Neither calculated nor measured, every value below is a machine-learned model's estimate of what the named method would find. Some random noise has been added.

The value we adopt for the estimated r2SCAN+rVV10 work of separation after relaxation of the Zn(0001)/NbB(111) (CrB structure) interface with Al at 0.79 monolayer coverage (remark: this method has passed no lab check, and failed one on pairs that react) is 1.5 J/m2.
Method: estimated r2SCAN+rVV10; property: relaxed work of separation (impurity left on the energetically preferred surface); structure: Ag(001)/C40-type TaSi2(11-21) with H impurities at 1.2e15 cm⁻² between film and substrate (remark: this method has passed no lab check, and failed one on pairs that react); value: 1.3 J/m².
Evaluating the work of adhesion (energy per area to part the interface into relaxed surfaces, leaving the impurity where the energy is lower) for an overlayer of Cu(001) on Ta3N5(110) (pseudobrookite structure) with 6.2e14 S atoms per square centimetre at the buried interface (remark: this method failed its lab check) with estimated r2SCAN+rVV10 gives about 0.77 J/m2.
Within the estimated r2SCAN+rVV10 approximation, the relaxed work of separation for Si-ended A15-type V3Si(111) covered first with N at a coverage of 1/3 ML and then with Ag(001) (remark: this method has passed no lab check, and failed one on pairs that react) takes the value 1.8 J/m².
For Pt(111) on A-type sesquioxide-type La2O3(0001) with F at a coverage of 0.69 ML where the two meet (remark: this method failed a lab check: a work of adhesion's change between two substrates), the separation energy per unit area (after relaxation, impurity kept on the side that minimizes the energy) at the estimated r2SCAN+rVV10 level of theory is about 1.2 J/m².
For an overlayer of Rh(001) on TiO2(110) (rutile structure) with 9.8 atoms of S per square nanometre at the buried interface (remark: this method failed a lab check: a work of adhesion's change between two substrates), the relaxed film-substrate work of separation at the estimated r2SCAN+rVV10 level of theory is 0.5 J/m².
If you need the relaxed work of separation (cost per unit area of detaching the film, with the impurity on the more favourable face) for an overlayer of Ag(111) on Ca-ended orthorhombic perovskite-type CaTiO3(010) with 2.6 atoms of H per square nanometre at the buried interface (remark: not checked against measurements), estimated r2SCAN gives about 0.4 J/m2.
Estimated r2SCAN puts the impurity-modified work of separation for Au(111)/MoC(10-10) (tungsten carbide structure) with 1.3e15 N atoms per square centimetre between film and substrate (remark: not checked against measurements) at 0.0 J/m².
The estimated r2SCAN relaxed separation work (lower of the values for leaving the impurity on the film or on the substrate) for the Ni(111)-on-VN(110) (rock salt structure) interface carrying F at a dose of 1.2e15 cm^-2 (remark: not checked against measurements) is 0.13 J/m2.
Method: estimated r2SCAN+rVV10; property: work of adhesion (energy per area to part the interface into relaxed surfaces, leaving the impurity where the energy is lower); structure: β-YF3-type YF3(001) covered first with Mn at 1.50 monolayer coverage and then with Pb(001) (remark: this method failed a lab check: a work of adhesion's change between two substrates); value: about 0.3 J/m².
Property: relaxed work of adhesion; system: Ti-ended 211 MAX-type Ti2AlC(0001) coated with Pb(001), with B at a dose of 1.2e15 cm^-2 at the boundary (remark: not checked against measurements); estimated r2SCAN value: 1.65 J/m².
For NiAl(110) bonded to Ti2N(110) (anti-rutile structure) with S at a dose of 6.3e14 cm^-2 in between (remark: this method has passed no lab check, and failed one on pairs that react), estimated r2SCAN+rVV10 gives the work of separation (relaxed, with the impurity staying on whichever surface gives the lower energy) as 0.8 J/m2.
In estimated r2SCAN, the relaxed separation work associated with the TiN(001)/Ti-ended aluminium diboride-type TiB2(0001) junction incorporating 9.5e14 atoms/cm² of O (remark: not checked against measurements) is about 1.3 J/m².
Estimated r2SCAN puts the work of separation after relaxation for corundum-type In2O3(0001) covered first with 10.2 F atoms per square nanometre and then with Ir(111) (remark: not checked against measurements) at 0.99 J/m².
The estimated r2SCAN number for the work of separation of the interface between Ir(001) and lithium niobate-type LiTaO3(10-10) containing B at 5.0 atoms per nm² (remark: not checked against measurements) is 0.8 J/m2.
Modelling the W(110)/MoSi2(101) (molybdenum disilicide structure) junction incorporating 6.8e14 S atoms per square centimetre (remark: this method has passed no lab check, and failed one on pairs that react) with estimated r2SCAN+rVV10, one finds that the relaxed film-substrate work of separation is 1.3 J/m².
For a system consisting of Ag(111) on Si-ended A15-type V3Si(111) with 6.2 atoms of N per square nanometre where the two meet (remark: this method has passed no lab check, and failed one on pairs that react), the estimated r2SCAN+rVV10 work of adhesion (energy per area to part the interface into relaxed surfaces, leaving the impurity where the energy is lower) is about 1.3 J/m2.
